# Learned estimates of DFT results for real and hypothetical materials (not first-principles results)

ML-r²SCAN predicts that amorphous S35In29Sn26Zn10 oxide (remark: a learned potential made the glass) has a low-frequency dielectric constant of 10.6.
ML-r²SCAN with HSE06's shift gives amorphous Si25S48Te27 (remark: a learned potential made the glass; this method failed a lab check) a predicted E_Tauc of 1.33 eV.